A fitted model's guesses for materials that may not exist (not first-principles results).

- amorphous lanthanum zinc hafnium oxide (Zn/(La+Zn+Hf) = 0.37, Hf/(La+Zn+Hf) = 0.13): ML-r²SCAN (remark: a learned potential made the glass) zero-frequency dielectric constant 21.6
- Mg2ZnSi2O7 in #113: ML-r2SCAN+rVV10 estimated band gap 4.54 eV
- PaOF2 in #2: ML-HSE06+D3 estimated band gap 2.04 eV
- AlGeP in R3m, at 300 K: ML-r2SCAN+rVV10 κ_lat without phonon-isotope scattering 52 W m⁻¹ K⁻¹
- BaAc2Te4 in #122: ML-r2SCAN+rVV10 estimated band gap 1.86 eV
- Pt3Cr2Al(103) in #123: ML-RPBE E_ads(Cl) from RPBE -1.33 eV
- Al2(CN2)3 in R-3c, (01-12) surface: ML-r²SCAN ionization potential 6.88 eV
- In0.5Ga0.5As0.5Sb0.5/Zn0.625Cd0.375Se on GaSb(001): ML-HSE06 + spin-orbit coupling (remark: this method failed a lab check) CBO (Zn0.625Cd0.375Se − In0.5Ga0.5As0.5Sb0.5) 0.15 eV
- SrLaInSeS3 in C2/c: ML-r2SCAN+rVV10 E_f -1.84 eV atom⁻¹
- Y8AuSb3Te4 in #166: ML-r2SCAN+rVV10 E_f -1.45 eV atom⁻¹
- interface between TaGe2 and α-Ga2O3(0001): ML-r2SCAN with HSE06 band edges (remark: this method failed a lab check) Schottky barrier height for electrons 1.07 eV
- AgAlP2S6 in C2: ML-r2SCAN+D4 K0 34.4 GPa
- NaIn3S5 in #55: ML-r²SCAN modulus of elasticity in shear 25.5 GPa
- Sc4ZnIn4Ga3Ag20 in #166: ML-r²SCAN modulus of elasticity in shear 26.5 GPa
- BTaO4 in #109: ML-r²SCAN K0 248 GPa
- Pd(001) on Hf-ended SrHfO3(010) (orthorhombic perovskite structure): ML-r2SCAN+rVV10 with HSE06 band edges Schottky barrier height for electrons 3.15 eV
- Se in #152, interstitial H atom: ML-r2SCAN+rVV10 with HSE06 band edges (remark: further charges may be stable) (+1/0) level relative to the valence band maximum 0.66 eV
- a-Si–Se (14 at.% Si and 86 at.% Se): ML-r2SCAN+rVV10 (remark: a learned potential made the glass) E_form -0.11 eV atom⁻¹
- Sr3GeO in #194, O on the Ge site: ML-HSE06 (remark: further charges may be stable) (0/−1) level relative to the valence band maximum 0.86 eV
- La3SnS6 in #8: ML-r2SCAN+rVV10 εs 18.3
- Cs2NaGaF6 in #225: ML-r²SCAN effective mass of electrons 0.51 mₑ
- HfW on amorphous SiO2: ML-r²SCAN (remark: a learned potential made the glass) unrelaxed W_sep 3.05 J/m²
- β-AlIn0.5Ga0.5O3/β-Al1.5In0.5O3 heterojunction, coherently strained to (001)-oriented β-Al0.5Ga1.5O3: an ML model of a dielectric-dependent hybrid + spin-orbit coupling (remark: this method failed a lab check) VBO (β-AlIn0.5Ga0.5O3 − β-Al1.5In0.5O3) 0.30 eV
- Ra2Na2Sc3B5O15(10-14) in #167: ML-r²SCAN ionization potential 5.06 eV
- Ni3Ge on InP(001): ML-r²SCAN interface energy 0.67 J/m²
- Ta12V in #166: ML-r²SCAN K0 195 GPa
- CsAu2Bi2(011) in #12: ML-r2SCAN+rVV10 surface formation energy 0.42 J/m²
- rhombohedral Al2O3(0001)/PtF4(110), fit 3: ML-r2SCAN+rVV10 with HSE06 band edges VBO (Al2O3 − PtF4) 0.35 eV
- Mg3Sb2(0001) on a TiSi(210) substrate: ML-r2SCAN+rVV10 (remark: this method failed a lab check) ideal work of separation 1.26 J/m²
- Fe(110) on a BiFeO3(11-20) substrate: ML-r2SCAN+rVV10 (remark: this method failed a lab check) ideal work of separation 2.70 J/m²
- amorphous zirconium strontium silicon oxide (Sr/(Zr+Sr+Si) = 0.31, Si/(Zr+Sr+Si) = 0.1): ML-r2SCAN+rVV10 (remark: a learned potential made the glass) E_form -3.51 eV atom⁻¹
- Ba2In2Ge11WN20 in #186: ML-r²SCAN estimated band gap 2.09 eV